Values estimated by a neural network for real and hypothetical materials (not first-principles results)

tetragonal copper indium tin selenide (CuInSnSe₄) in I-4, interstitial H by an ML model of the study of a defect (r²SCAN, against HSE06's band edges) (remark: further charges may be stable) -> defect formation energy at mid-gap under the most favorable growth conditions 1.22 eV
rhombohedral CdGa₄P₄S in R3m, Si atom occupying a Ga lattice site, in the growth that favours it most by ML-r²SCAN with HSE06 band edges (remark: further charges may be stable) -> E_form (EF at midgap) 0.10 eV
tetragonal silver mercury indium sulfide (AgHg₂InS₄) in I-42m, Hg antisite on the In site, in the growth that favours it most by ML-r²SCAN with HSE06 band edges (remark: further charges may be stable) -> E_form (EF at midgap) 0.72 eV
rhombohedral yttrium bismuth oxide (Y₃BiO₆) in R-3, Mg atom occupying an Y lattice site by an ML model of the study of a defect (r²SCAN, against HSE06's band edges) (remark: further charges may be stable) -> defect formation energy at mid-gap under the most favorable growth conditions -0.40 eV